Estimated by a model fitted to DFT

β-gallium oxide, complex of an O vacancy defect and the Be interstitial by surrogate HSE06 → binding energy (positive if they attract) (Fermi level at the conduction band's bottom) 0.51 eV
beta-Si3N4 (space group P63/m), C on Si's site next to Zr on Si's site by ML-HSE06 → binding energy (positive if they attract) (between neutral defects) 0.73 eV
c-silicon, complex of substitutional Pd and the C interstitial by surrogate HSE06 → binding energy (positive if they attract) (Pd_Si(+1) + C_i(0) → Pd_Si–C_i(+1)) 1.42 eV
alpha-alumina (space group R-3c, No. 167), complex of an O vacancy defect and the C interstitial by estimated HSE06 → binding energy (positive if they attract) (v_O(+2) + C_i(+4) → v_O–C_i(+6)) -2.36 eV